Machine-learning estimates, not calculations

formula  symmetry  case  method  result
α-quartz SiO2  -  Sr on Si's site next to interstitial F  ML-HSE06  binding energy (attraction positive) for Sr_Si(-1) + F_i(-1) → Sr_Si–F_i(-2) 0.6 eV
4H-SiC  P63mc  nearest-neighbour pair of the Se_C substitutional defect and substitutional Sn on the Si site  ML-HSE06  binding energy (positive if they attract) (between neutral defects) -0.02 eV
θ-Al2O3  -  substitutional tin on the aluminum sublattice next to tungsten substituting for aluminum  surrogate HSE06  binding energy at E_F = the conduction band's bottom 0.1 eV
m-HfO2  -  B_Hf-O_i complex  estimated HSE06  binding energy of the complex formed via B_Hf(0) + O_i(0) → B_Hf–O_i(0) 1.45 eV
silicon  -  N_i defect and one I atom in place of a host Si atom on neighbouring sites  ML-predicted HSE06  binding energy (positive if they attract) (I_Si(+2) + N_i(0) → I_Si–N_i(+2)) 1.77 eV